Estimated by a model fitted to DFT

crystal; functional; remark; result
Fm-3m PbF2(111) on P42/nmc HfO2(100); ML-r2SCAN+rVV10; -; separation work 1.44 J/m²
Cr3C (001) on a Cu2MgSiSe4 (110) substrate; ML-r2SCAN+rVV10; this method failed a lab check: work of separation; separation work 2.03 J/m²
CuSbS2 (001) on a Ga2S3 (010) substrate; ML-r2SCAN+rVV10; -; separation work 0.53 J/m²
In (110) on a MnF2 (110) substrate; ML-r2SCAN+rVV10; this method failed a lab check: work of separation; separation work 0.62 J/m²
LaSF (001) on a BaSnO3 (110) substrate; ML-r2SCAN+rVV10; -; separation work 1.07 J/m²
Nb (110) on a LiZnP (110) substrate; ML-r2SCAN+rVV10; this method failed a lab check: work of separation; separation work 2.46 J/m²
Fm-3m YP(100) on F-43m SiC(110); ML-r2SCAN+rVV10; this method failed a lab check: work of separation; separation work 1.24 J/m²
YPt3 (111) on a BaCu2O2 (100) substrate; ML-r2SCAN+rVV10; this method failed a lab check: work of separation; separation work 1.75 J/m²
ZrMo2O8 (20-1) on a Cu2HgGeS4 (001) substrate; ML-r2SCAN+rVV10; -; separation work 0.43 J/m²
V (110) bonded to LaGaO3 (010); ML-r2SCAN+rVV10; this method failed a lab check: a work of adhesion's change between two substrates; ideal work of separation (W_sep) 4.13 J/m²
Cu2O (111) on a RbSmO2 (0001) substrate; ML-r2SCAN+rVV10; -; separation work 0.52 J/m²
ScSb (100) on a NiSi2 (110) substrate; ML-r2SCAN+rVV10; -; separation work 1.17 J/m²
Ccce AuSn4(010) on P-3m1 Sc2C(01-11); ML-r2SCAN+rVV10; -; separation work 1.8 J/m²
Ir (111) on a Nb4N5 (001) substrate; ML-r2SCAN+rVV10; -; separation work 2.97 J/m²
FePt (101) on a Cu2GeTe3 (121) substrate; ML-r2SCAN+rVV10; -; separation work 1.95 J/m²
AgScO2 (01-12) on a KO (110) substrate; ML-r2SCAN+rVV10; -; separation work 0.95 J/m²
Ti2O3 (11-20) on an In (001) substrate; ML-r2SCAN+rVV10; -; separation work 0.89 J/m²
P42/nmc Nb4O5(100) on Pm-3m VIr3(110); ML-r2SCAN+rVV10; -; separation work 4.47 J/m²
Ag (100) on a CoAsS (010) substrate; ML-r2SCAN+rVV10; this method failed a lab check: work of separation; separation work 1.29 J/m²
PtAl (110) on a Mo5Si3 (110) substrate; ML-r2SCAN+rVV10; -; separation work 4.03 J/m²
LaGaO3 (001) on a LaRhO3 (001) substrate; ML-r2SCAN+rVV10; -; separation work 3.27 J/m²
Im-3m Nb(100) on F-43m AgI(110); ML-r2SCAN+rVV10; this method failed a lab check: work of separation; separation work 1.88 J/m²
ZnWO4 (010) on a MgO (100) substrate; ML-r2SCAN+rVV10; -; separation work 0.58 J/m²
Pb (111) bonded to MgTiO3 (10−14); ML-r2SCAN+rVV10; this method failed a lab check: a work of adhesion's change between two substrates; ideal work of separation (W_sep) 0.46 J/m²